crystal  symmetry  method  remark  result
monoclinic NaAlP₂O₇  P2₁/c  ML-r2SCAN  -  bulk modulus B0 93 GPa
TiAl(101) on C(110) (diamond structure)  -  ML-r2SCAN+rVV10  this method failed a lab check  ideal work of separation (W_sep) 5.09 J/m²